These calculated values have been blurred a little, so none is exact

| Crystal | Symmetry | Case | Functional | Remark | Result |
|---|---|---|---|---|---|
| 4H-carborundum | - | complex formed by vanadium on the Si site and a vacant Si site | approximate HSE | vanadium_Si–v_Si(+1) can rearrange into a lower defect; vanadium_Si–v_Si can rearrange into a lower defect; v_Si can rearrange into a lower defect | E$_{bind}$ for (vanadium$_\text{Si}$–Va$_\text{Si}$)[+] from vanadium$_\text{Si}$[+] + Va$_\text{Si}$[0] (isolated defects minus complex) 0.19 eV |
| monoclinic HfO2 | P21/c | Sn occupying one Hf site paired with the Al-on-Hf substitution at nearest-neighbour distance | approximate HSE06 | - | transition level for -1/-3 relative to the VBM 5.2 eV |
| β-Ga2O3 | - | Cl-on-O substitution adjacent to the Ca-on-Ga substitution | approximate HSE06 | - | pair binding energy at total charge +1 0 eV |
| wurtzite GaN | - | first-neighbour pair formed by O occupying one N site and the Sc_Ga substitutional defect | approximate HSE06 | - | pair binding energy (O_N(+1) + Sc_Ga(0) → O_N–Sc_Ga(+1)) 0.26 eV |
| diamond | - | first-neighbour pair formed by substitutional Ge on the C site and the O-on-C substitution | approximate HSE06 | - | binding energy of the complex formed via Ge_C(0) + O_C(+1) → Ge_C–O_C(+1) 2.07 eV |
| InGaZnO4 | P2/m | Li_Zn-Mg_Zn pair, an ordered alloy | approximate HSE06 | - | binding energy (positive if they attract) (Fermi level at the conduction band's bottom) 0.19 eV |
| zinc-blende SiGe | - | missing silicon atom paired with a V_Si vacancy, an ordered alloy | approximate HSE06 | v_Si–v_Si(0) can rearrange into a lower defect; v_Si–v_Si can rearrange into a lower defect | binding energy for E_F pinned at mid-gap 0.45 eV |
| MgO | Fm-3m | Hf interstitial [+4], rock-salt | approximate r2SCAN | 1 of the search's elastic bands or relaxations gave no result, which could hide a lower path; r2SCAN's barrier changed by +1.18 eV from the smaller supercell to the larger, so it may not be converged in the cell's size; In r2SCAN another form that isn't compact lies up to 0.4 eV below the one that the barrier counts from | hopping barrier for long-range diffusion (in all three dimensions) 3.71 eV |